amorphous SiO2/HfO2 with an oxide layer of 50% Rb and 50% Zr / ML-r2SCAN meta-GGA (remark: a learned potential made the glass; this method failed a lab check; the HfO2 is largely crystalline) / threshold voltage shift -1.154 V
Mo₆TiSe₁₄F₁₂ in Pna2₁, orthorhombic / ML-HSE06 hybrid DFT / estimated energy gap 1.93 eV